Learned estimates of DFT results for possibly hypothetical materials.

- CoF2 (Fm-3m): ML-r2SCAN meta-GGA zero-point energy 49.9 meV per atom
- CsCdGaS3 (Cm): ML-r2SCAN meta-GGA zero-point energy 31.8 meV per atom
- La3CdScS7 (P63): ML-r2SCAN meta-GGA zero-point energy 33.0 meV per atom
- HgPbC6S4I6 (P21): ML-r²SCAN+rVV10 zero-point energy 59.2 meV per atom
- CaMgIn3 (I-4m2): ML-r2SCAN meta-GGA zero-point energy 22.5 meV per atom
- Li13BeBr6N3 (I-43m): ML-r2SCAN meta-GGA zero-point energy 56.9 meV per atom
- Ga4SbAs3 (P-43m): ML-r²SCAN+rVV10 zero-point energy 31.9 meV per atom
- Cu2MgBaSe4 (I-42m): ML-r2SCAN meta-GGA zero-point energy 25.1 meV per atom
- Sr2BiRuO6 (Fm-3m): ML-r2SCAN meta-GGA zero-point energy 49.5 meV per atom
- CO(SeO3) (P21/c): ML-r²SCAN+U zero-point energy 98 meV per atom
- Sr3Si2C4 (P42mc): ML-r²SCAN+rVV10 zero-point energy 70.6 meV per atom
- Ag2FS2 (C2/m): ML-r2SCAN meta-GGA zero-point energy 32.4 meV per atom